{"formula": "ZnS(110) (F-43m) on a CdTe(100) (F-43m) substrate", "xc": "ML-r2SCAN+rVV10", "remark": "this method failed a lab check", "work of separation (WoS) [J m-2]": 0.28}